Surrogate-model predictions

Q: What does ML-HSE give for Lu on Hf's site next to W on Hf's site in HfO2 (space group Pca21)?
A: The pair binding energy (neutral pair from neutral constituents, positive = bound) is 3.15 eV.

Q: What does ML-predicted HSE give for a complex of a N interstitial and a Be interstitial in C-type Y2O3?
A: The pair binding energy ((Be(i)–N(i))⁴⁺ formed from Be(i)²⁺ + N(i)²⁺, positive = bound) is -1.01 eV.

Q: What does ML-predicted HSE give for N on O's site next to W on Sn's site in rutile SnO2 (space group P42/mnm)?
A: The pair binding energy (neutral pair from neutral constituents, positive = bound) is 1.43 eV.

Task: estimate the ML-predicted HSE result for a complex of a Hf-on-In substitution and a Be-on-In substitution in bixbyite In2O3 (space group Ia-3).
Answer: pair binding energy (neutral pair from neutral constituents, positive = bound) 1.99 eV

Q: What does ML-estimated HSE give for a complex of a Na-on-Zr substitution and a N-on-O substitution in monoclinic ZrO2 (space group P21/c) (remark: shallow levels aren't counted)?
A: The transition level ε(+/2+) measured from the VBM is 1.49 eV.

Q: What does surrogate HSE give for a complex of a Fe interstitial and a Fe-on-Cu substitution in cuprite (Cu2O)?
A: The pair binding energy (neutral pair from neutral constituents, positive = bound) is 0.58 eV.

Q: What does estimated HSE give for a complex of a Be interstitial and a Mn-on-Sc substitution in cubic Sc2O3 (space group Ia-3)?
A: The pair binding energy (neutral pair from neutral constituents, positive = bound) is 4.12 eV.

Task: estimate the ML-predicted HSE result for a complex of a Re-on-Si substitution and an As-on-Si substitution in zircon-type HfSiO4.
Answer: pair binding energy (neutral pair from neutral constituents, positive = bound) 1.33 eV

Task: estimate the ML-HSE result for Sn diffusing interstitially in hexagonal La2O3 (space group P-3m1) (doubly positive).
Answer: migration barrier 1.36 eV

Task: estimate the ML-HSE result for a complex of a Ta-on-Ga substitution and a C-on-N substitution in GaN.
Answer: pair binding energy ((C(N)–Ta(Ga))⁰ formed from C(N)⁻ + Ta(Ga)⁺, positive = bound) 0.79 eV

Q: What does estimated HSE give for a complex of a C interstitial and a Fe-on-Al substitution in α-Al2O3 (space group R-3c) (remark: shallow levels aren't counted)?
A: The transition level ε(0/+) measured from the VBM is 3.5 eV.

Task: estimate the estimated HSE result for P diffusing interstitially in 4H-SiC (space group P63mc) (singly positive).
Answer: migration barrier 1.57 eV

Task: estimate the ML-HSE result for a complex of a Co interstitial and a Hf-on-Ge substitution in rutile GeO2.
Answer: pair binding energy (neutral pair from neutral constituents, positive = bound) 0.2 eV

Q: What does ML-estimated r²SCAN give for the Ru–vacancy pair moving on the Si sublattice in Si (doubly positive)?
A: The migration barrier is 1.78 eV.

Q: What does ML-r²SCAN give for Ti diffusing interstitially in AlN (net charge +4)?
A: The migration barrier is 2.1 eV.

Q: What does ML-estimated HSE give for a complex of a P-on-Ti substitution and an Al-on-Ti substitution in rutile (TiO2)?
A: The pair binding energy ((Al(Ti)–P(Ti))⁰ formed from Al(Ti)⁻ + P(Ti)⁺, positive = bound) is 0.18 eV.

Task: estimate the surrogate HSE result for a complex of a missing Ga atom and a Ca-on-Ga substitution in beta-Ga2O3.
Answer: pair binding energy ((Ca(Ga)–V(Ga))⁰ formed from Ca(Ga)⁻ + V(Ga)⁺, positive = bound) 0.91 eV

Task: estimate the ML-HSE result for a complex of a Nb-on-Be substitution and a Cd-on-Be substitution in wurtzite BeO (space group P63mc).
Answer: pair binding energy ((Cd(Be)–Nb(Be))³⁺ formed from Cd(Be)⁰ + Nb(Be)³⁺, positive = bound) -0.01 eV

Q: What does ML-estimated HSE give for a complex of a P antisite on the In site and an As-on-In substitution in InP (remark: shallow levels aren't counted)?
A: The transition level ε(2+/3+) measured down from the CBM is 1.21 eV.

Q: What does estimated HSE give for La on W's site next to Lu on W's site in 2H-WS2 (space group P63/mmc) (remark: shallow levels aren't counted)?
A: The transition level ε(2-/-) measured from the VBM is 0.84 eV.

Q: What does ML-estimated HSE give for a complex of a Sn-on-Mo substitution and a Be-on-Mo substitution in 2H-MoS2 (remark: shallow levels aren't counted)?
A: The transition level ε(-/0) measured down from the CBM is 1.44 eV.

Task: estimate the ML-HSE result for a complex of a P-on-B substitution and a Ni-on-B substitution in h-BN.
Answer: pair binding energy ((Ni(B)–P(B))³⁻ formed from Ni(B)²⁻ + P(B)⁻, positive = bound) 1.15 eV

Task: estimate the ML-estimated HSE result for a complex of a Li interstitial and a P-on-Te substitution in ZnTe.
Answer: pair binding energy (Fermi energy at mid-gap, positive = bound) 0.52 eV

Q: What does ML-predicted HSE give for a complex of a native Zn interstitial and a H interstitial in ZnO (remark: shallow levels aren't counted)?
A: The transition level ε(+/3+) measured from the VBM is 2.21 eV.